Machine-learning estimates, not calculations

| crystal | theory | remark | work of separation (WoS) [J/m²] |
|---|---|---|---|
| iron palladium (001) on a cadmium diphosphide (110) substrate | surrogate r²SCAN+rVV10 | this method failed a lab check: work of separation | 2.47 |